Estimates, from a fitted model

# ML-estimated Debye temperature θ_D [K]; ML-estimated melting temperature T_m [K]; ML-estimated thermal conductivity λ [W/(m K)]; ML-estimated bulk modulus [gigapascals]
CrGeS3 is 290, 1200, 3.58, 40.3
RuSi2 (No. 141) is 590, 1800, 20.5, 199
AsHfSe is 310, 1800, 2.63, 111
Li5S5Sb2 (No. 107) is 280, 950, 1.14, 28.2
NdPdSi3 is 380, 1600, 21.3, 113
Ba2Ge2La is 190, 1400, 0.91, 35.7
AsInPd2 is 200, 1100, 11.9, 113
AlCaGe is 290, 1300, 13.9, 52